Estimates for ideal, clean interfaces

Crystal  Theory  Remark  Work of separation [J/m²]
Fm-3m platinum (111) on Pm-3m Ca3SnO (100)  surrogate r²SCAN+rVV10  this method failed a lab check: work of separation  1.81
potassium (110)/divanadium carbide (111)  surrogate r²SCAN+rVV10  this method has passed no lab check, and failed one on pairs that react  0.96
R-3c Cr2O3(0001) on R-3c AlF3(0001)  surrogate r²SCAN+rVV10  -  0.99
I4/mcm diiron boride (101) on Immm K2PtS2 (011)  surrogate r²SCAN+rVV10  this method failed a lab check: work of separation  0.67
I4/mcm cobalt distannide (110) on P4/nmm NdSF (001)  surrogate r²SCAN+rVV10  this method failed a lab check: work of separation  0.77
R-3m MoB2(10-14) on I4/mmm WSi2(110)  surrogate r²SCAN+rVV10  -  3.35
F-43m LiAlSi (110) on I-42d zinc tin arsenide (101)  surrogate r²SCAN+rVV10  -  1.05
Fd-3m LiGa(111) on Fm-3m DyH2(111)  surrogate r²SCAN+rVV10  -  1.02
thallium (0001)/nickel monosilicide (111)  surrogate r²SCAN+rVV10  this method has passed no lab check, and failed one on pairs that react  1.47
P6/mmm ytterbium disilicide (11-21) on P2_1/m vanadium pentoxide (001)  surrogate r²SCAN+rVV10  this method failed a lab check: work of separation  2.2
I4/mmm TiGa3 (112) on Pm-3m MgPd (110)  surrogate r²SCAN+rVV10  -  2.45
Pm-3m LiTl (100) on R-3c alumina (0001)  surrogate r²SCAN+rVV10  this method failed a lab check: work of separation  1.98